Surrogate-model predictions for real and hypothetical materials:

1. Li$_9$La$_2$SbPd$_{48}$ (P4/mmm, #123): ML-r²SCAN plasma frequency 3.43 eV
2. Bi$_{14}$LiNa$_6$As$_7$S$_{14}$ (R$\bar{3}$, #148), (11$\bar{2}$6) surface plane: ML-r²SCAN ionization energy 4.65 eV
3. MoMn$_2$MgO$_6$ (P1, #1): ML-r2SCAN+U bulk modulus 141 GPa
4. K10Na2Sr12P3Br27 (P21/m): ML-r2SCAN+rVV10 shear modulus 11.5 GPa
5. TiSb–H-terminated diamond (001) interface: ML-r2SCAN with HSE06 band edges (remark: this method failed a lab check) electron barrier 4.91 eV
6. amorphous titanium hafnium zirconium oxide (Ti$_{0.63}$Hf$_{0.24}$Zr$_{0.13}$O$_2$): ML-r²SCAN (remark: a learned potential made the glass) static dielectric constant 26.3
7. Zn$_4$PuAu (C2/m, #12): ML-r²SCAN bulk modulus 87 GPa
8. GaMg$_2$PN$_4$ (Pc, #7): ML-r²SCAN hole mass 1.77 m_e
9. Re$_6$Cu$_3$NaTe$_3$S$_8$ (R$\bar{3}$c, #167): ML-r2SCAN and r2SCAN+rVV10 static dielectric constant 10.6
10. cubic double perovskite CrAgCs$_2$Br$_6$, (331) surface plane: ML-r²SCAN surface energy 0.21 J/m²
11. zinc difluoride (ZnF$_2$) (P4$_2$/mnm, #136), F$_{\mathrm{i}}$ diffusion, ion charge: -1, path: the easiest: ML-r2SCAN on a learned potential's paths migration barrier 0.03 eV
12. K$_2$GeO$_2$S (C2/m, #12): ML-HSE06 estimated band gap 4.37 eV
13. ScPt on Ge(111): ML-r2SCAN with HSE06 band edges (remark: this method failed a lab check) electron barrier 0.35 eV
14. Ba in Ag at 600 K: ML-r²SCAN free energy of segregation to grain boundaries -1.36 eV
15. BaCoCr2O7 (Ama2): ML-r2SCAN and HSE06 electronic permittivity 4.00
16. Ti$_3$Li$_6$Cs$_6$GeO$_{14}$ (P$\bar{1}$, #2): ML-r²SCAN hole mass 14.4 m_e